formula; symmetry; system; functional; remark; result
W25V25Nb6Ti4; Cmce; -; ML-DFT (r2SCAN); -; ρ × λ (best axis) 6.82 ×10⁻¹⁶ Ω m²
Ir4CoV4; I4/mmm; -; ML-DFT (r2SCAN); -; interband ε2 at 1.25 eV 48.2
ZrPd9Cu2; C2/c; -; ML-DFT (r2SCAN); -; elastic stiffness C66 74.9 GPa
Y2TbO4Br; P4/mmm; -; ML-DFT (r2SCAN); -; αe 2.55
NbMn4In; F-43m; -; ML-DFT (r2SCAN); -; elastic stiffness C11 171 GPa
GaP/In0.25Al0.1875Ga0.5625P on GaAs(001); -; -; ML-HSE06 + SOC; -; estimated energy gap of the second layer 1.97 eV
Cr16LuBa7O32; P1; -; ML-DFT (r2SCAN); -; μ_0M_s 0.006 T
AgAsOF4; P21/c; -; ML-DFT (r2SCAN); -; glass limit of κ_lat 0.555 W m⁻¹ K⁻¹
Ba4Na2O5; P-3m1; -; ML-r2SCAN+rVV10 shifted to the HSE06 gap; -; photon energy hν at the 10 per micron onset of direct absorption 4.73 eV
Pu2N2Te; I4/mmm; -; ML-DFT (r2SCAN); -; figure of merit ρ0λ 88 ×10⁻¹⁶ Ω m²
MnIrSn; P-62c; neutral Ir vacancy, Ir-rich; ML-DFT (r2SCAN); -; net magnetic moment change Δμ -0.07 μB
Ba2Sr2Al2TaNbO12; Pmmm; -; ML-hybrid DFT (HSE06); -; average volume per atom 12.2 Å^3/atom
CuK2Cs2O2; C2/m; -; ML-r2SCAN+rVV10; -; interband ε2 at 1.5 eV 1.05
Ni2HgPr2; P4/mbm; -; ML-DFT (r2SCAN); -; elastic anisotropy index Aᵁ 0.44
LaLi2RbSb2; P-3m1; -; ML-r2SCAN+rVV10; -; n-type DOS effective mass 2.21 m_0
PtCu7Ga4Y21La3; Fmmm; -; ML-DFT (r2SCAN); -; DOS at EF 0.74 per eV per atom
Fe7Na2SiB5; Immm; -; ML-DFT-PBEsol; -; modulus of elasticity in tension 184 GPa
AlCu3Ca2Sr2O9; Ima2; -; ML-DFT (r2SCAN); -; resistivity–mean free path product along the worst axis 311 ×10⁻¹⁶ Ω m²
Sr2GeTe4; I-42m; -; ML-r2SCAN+rVV10; -; E_coh with spin-orbit coupling 3.48 eV/atom
MgReZr; P-62m; -; ML-DFT (r2SCAN); -; Im(ε) at 633 nm 26.3
PbFeYNiO6; Pc; -; ML-r2SCAN+U; -; separation between the lowest conduction band and the next one of the same spin 0.51 eV
Mg(0001) [P6_3/mmc]/Nb4O5(201) [P4_2/nmc] junction; -; -; ML-r2SCAN+rVV10; -; contact potential difference Φ(film) − Φ(substrate) 0.09 eV
TaSb2(20-1) [C2/m]/Cr3C2(001) [Pnma] junction, fit 2; -; -; ML-r2SCAN+rVV10; -; contact potential difference Φ(film) − Φ(substrate) 0.10 eV
Ba6V2Sn15Sb3Ir6; Pnma; -; ML-DFT (r2SCAN); -; solar absorptance at zero transmittance 48.7 %
In2Pt2Ba; I4/mmm; -; ML-DFT (r2SCAN); -; Poisson's coefficient ν 0.383
Ta2PtSb7; C2/m; -; ML-r2SCAN+rVV10; -; ωp,min 1.77 eV
LaSiSb2Pt10; Cmm2; -; ML-DFT (r2SCAN); -; D_calc 15.7 g/cm^3
Rh6O; P-31m; -; ML-DFT (r2SCAN); -; elastic stiffness C44 101.5 GPa
Nb2CeK3O8; P-3m1; -; ML-r2SCAN+U; -; μ_0M_s 0.040 T
MnSe6O13; R-3; -; ML-r2SCAN+U; -; estimated hydrostatic deformation potential of the lowest direct gap (dE/d ln V) 1.09 eV
AuCo2Y6; Immm; -; ML-DFT (r2SCAN); -; DOS at EF 0.83 per eV per atom
Ga2Ba4O7; P2_1/c; H in an interstitial position, at the chemical potential limit most favorable to the defect; ML-r2SCAN with HSE06 band edges; further charges may be stable; defect formation energy at the valence band maximum (q = -1) 4.71 eV